Tl2Te3O7 [P-1] by ML-r²SCAN -> average phonon frequency 280 cm^-1
Rh6Pt10Ru6Cr15 [R-3], neutral V(Cr) center, in the chromium-rich limit by ML-r²SCAN -> change in net magnetisation 3.19 μ_B
TlHF2 [I4/mmm] by ML-HSE -> predicted minimum direct band gap 5.08 eV
SnV4 [Pmn21] by ML-r²SCAN -> density of states at the Fermi level 0.71 per eV per atom
MnVS4 [C2/m] by ML-r²SCAN+rVV10 -> imaginary dielectric function ε2 (interband only) at 1.5 eV 11.1
Ca2Sr2Ba3 [C2/m] by ML-r²SCAN -> imaginary dielectric function ε2 (interband only) at 1 eV 25.8
YHfCo4 [F-43m] by ML-r²SCAN -> density of states at the Fermi level 0.74 per eV per atom
BaAuNi2 [I-42d] by ML-r²SCAN+rVV10 -> dip reflectivity R_dip 45.2 %